Compound	Space group	Method	Result
Rb2CdOs2O7	I4/mmm	ML-r²SCAN shifted to the HSE06 gap	n_c(589 nm) 2.77
Ba2Au2Pb	C2/c	ML-r2SCAN	interband ε_2 at 1 eV 34.8
Y2ZrAu4Zn2	Amm2	ML-r2SCAN	interband ε_2 at 0.75 eV 46.4
La2CoNiC4	I4/mcm	ML-r2SCAN	ρλ 36.2 ×10⁻¹⁶ Ω m²